According to an ML model of a dielectric-dependent hybrid+SOC, SrSn0.25Ti0.75O3/K0.5Na0.5TaO3 on SrGeO3(001) (remark: this method failed a lab check) has a conduction band discontinuity ΔE_c (positive if higher in K0.5Na0.5TaO3) of -0.06 eV.